glassy Sb58Ga37Te5 by ML-r²SCAN+rVV10 (remark: a learned potential made the glass) -> formation energy 0.01 eV/atom
glassy Si0.11B0.28N0.12H0.49 (density 1.727 g/cm³) by ML-r²SCAN+rVV10 (remark: a learned potential made the glass) -> formation energy -0.21 eV/atom
glassy SiO2-ZrO2-MgO (30 mol% ZrO2 and 20 mol% MgO, balance SiO2) by ML-r²SCAN+rVV10 (remark: a learned potential made the glass) -> formation energy -3.18 eV/atom
glassy Al2O3-La2O3-SiO2 (32.8 mol% La2O3 and 31.9 mol% SiO2, balance Al2O3) by ML-r²SCAN+rVV10 (remark: a learned potential made the glass) -> formation energy -3.43 eV/atom